Surrogate-model predictions

The Cu-Be pair (Cu_{i}–Be_{i}) in monoclinic HfO2 was studied in surrogate HSE06, where its binding energy (positive if they attract) (Be_i(-2) + Cu_i(-1) → Be_i–Cu_i(-3)) equals 0.38 eV. Within ML-estimated HSE06, Mg on Si's site next to S on Si's site in 4H-SiC (space group P63mc) (remark: shallow levels aren't counted) is found to have a transition level above valence band (0/-1) of 2.75 eV. Within surrogate HSE06, the Y-C pair (Y_{Ga}–C_{N}) in gallium nitride (GaN) is found to have a binding energy (positive if they attract) (C_N(+3) + Y_Ga(0) + 2 h⁺ → C_N–Y_Ga(+5)) of 0.85 eV.